# Output of a DFT surrogate for possibly hypothetical materials (not calculations)

We ran ML-r2SCAN with HSE06 band edges on CoAl on GaP(110) (remark: this method failed a lab check) and found that its barrier height Φ_Bn is 1.1 eV.